Machine-learning estimates, not calculations

estimated HSE06 predicts that P on O's site next to Sc on Zr's site in monoclinic ZrO2 has a binding energy (positive if they attract) (Fermi level at mid-gap) of 0.77 eV.

ML-predicted HSE06 gives Ta_C + V_C complex in the -2 charge state in SiC (4H) a migration barrier of 4.41 eV.

surrogate r2SCAN predicts that Sn migration by the interstitial mechanism in Al2O3 in R-3c (corundum, charge +2) has an activation energy for migration of 2.51 eV.

ML-predicted HSE06 predicts that hafnium at a gallium site next to nickel substituting for gallium in β-Ga2O3 (remark: shallow levels aren't counted) has an energy of the +1/0 transition above the valence band top of 1.09 eV.

ML-estimated HSE06 predicts that interstitial O next to interstitial S in 2H-WS2 in P63/mmc has a binding energy (positive if they attract) (O_i(-2) + S_i(0) → O_i–S_i(-2)) of 0.49 eV.

surrogate HSE06 predicts that Sb at a site normally held by Ca and Re occupying one Ca site on neighbouring sites in fluorite CaF2 (remark: shallow levels aren't counted) has a ε(+3/+2) above the valence band maximum of 3.9 eV.

surrogate r2SCAN gives Ag(N) diffusing via V(N) in WC-type TaN a migration energy of 4.76 eV.

ML-predicted HSE06 gives Ga on Ge's site next to Ga on Ge's site in rutile GeO2 in P42/mnm (remark: shallow levels aren't counted) a -1/-2 charge-state transition energy above the VBM of 0.9 eV.

ML-estimated HSE06 predicts that the Si_O-W_Hf pair in polar orthorhombic HfO2 (remark: shallow levels aren't counted) has a ε(-2/-3) − E_V of 5.16 eV.

ML-HSE06 gives the Al_Ga substitutional defect in the first coordination shell of the Fe interstitial in wurtzite GaN (remark: shallow levels aren't counted) a location of ε(+3/+2) above the valence band edge of 0.13 eV.

ML-HSE06 gives Se in place of one O atom paired with a H interstitial in A-type La2O3 a binding energy (positive if they attract) (Se_O(+2) + H_i(+1) → Se_O–H_i(+3)) of 0.07 eV.

estimated HSE06 predicts that the Nb_Sn-Na_i pair in rutile SnO2 has an energy lowering upon pairing, Nb_Sn(+1) + Na_i(+1) → Nb_Sn–Na_i(+2) of -0.25 eV.

ML-predicted HSE06 predicts that a complex of substitutional Hf on the Si sublattice and a N atom at an interstitial site in α-quartz SiO2 in P3221 has an energy released by the reaction Hf_Si(0) + N_i(-1) → Hf_Si–N_i(-1) of 0.61 eV.

estimated HSE06 predicts that a complex of a Si_C substitution and interstitial Li in diamond (remark: shallow levels aren't counted) has a thermodynamic 0/-1 level above the valence band of 4.41 eV.

ML-estimated HSE06 predicts that a nearest-neighbor pair of substitutional zirconium on the indium sublattice and a nitrogen atom occupying a phosphorus site in zinc-blende InP has an energy lowering upon pairing, N_P(0) + Zr_In(+1) → N_P–Zr_In(+1) of 0.06 eV.

ML-HSE06 gives a nearest-neighbor pair of a La atom occupying a Zn site and Ge on the In site in crystalline InGaZnO4, with Ga and Zn ordered in rows a reaction energy gain for Ge_In(+1) + La_Zn(+1) → Ge_In–La_Zn(+2) of -0.09 eV.

surrogate r2SCAN gives the Na interstitial with charge +1 in Y2O3 (bixbyite) a rate-limiting migration barrier of 1.41 eV.

ML-HSE06 gives Be at a site normally held by Sr in the first coordination shell of Se substituting for O in tetragonal SrTiO3 a stabilization energy of the pair in Be_Sr(0) + Se_O(+4) → Be_Sr–Se_O(+4) of 1.51 eV.

surrogate HSE06 gives the nearest-neighbour configuration of the Ga_Zn substitutional defect and Te occupying one Se site in zinc-blende ZnSe in F-43m a binding energy (positive if they attract) (between neutral defects) of 0.19 eV.

ML-HSE06 gives interstitial vanadium diffusion in bulk 2H-molybdenum disulphide (2+ charge state) a migration barrier of 1.41 eV.

ML-predicted HSE06 predicts that Al on Ga's site next to interstitial Fe in zinc-blende GaP in F-43m has a charge-conserving binding energy for Al_Ga(0) + Fe_i(0) → Al_Ga–Fe_i(0) of 0.1 eV.

ML-predicted HSE06 predicts that silicon at a nitrogen site beside carbon replacing a boron atom in BN in F-43m (remark: shallow levels aren't counted) has a thermodynamic 0/-2 level above the valence band of 5.55 eV.

surrogate HSE06 predicts that a nearest-neighbor pair of substitutional lanthanum on the zinc sublattice and carbon substituting for oxygen in wurtzite ZnO has a binding energy (positive if they attract) (Fermi level at mid-gap) of 0.11 eV.

ML-predicted HSE06 gives a P atom occupying a Si site paired with an extra, interstitial C atom in diamond cubic Si in Fd-3m a stabilization energy of the pair in P_Si(+1) + C_i(0) → P_Si–C_i(+1) of 0.42 eV.